These calculated values have been blurred a little, so none is exact

[approximate HSE06 hybrid DFT] ferroelectric orthorhombic HfO₂, La at the Hf position (remark: the host may rearrange around La_Hf(+1)): (+1/0) thermodynamic transition level below the conduction band edge = 5.26 eV